Estimated by a model fitted to DFT

1. MoC(101̄1)–Ti(0001) interface: ML-r2SCAN+rVV10 (remark: this method has passed no lab check, and failed one on pairs that react) ideal work of separation (W_sep) 4.94 J m⁻²